Output of a DFT surrogate for possibly hypothetical materials

Task: estimate the ML-r2SCAN result for the neutral point defect Va_Cu in CuNiSe2 (P3m1) (Cu-rich).
Answer: defect formation enthalpy ΔHf 0.64 eV

Q: What does ML-HSE06 give for amorphous Mg0.62Sr0.25Ti0.13O0.808N0.215 (remark: a learned potential made the glass)?
A: The predicted bandgap with tail states is 3.36 eV.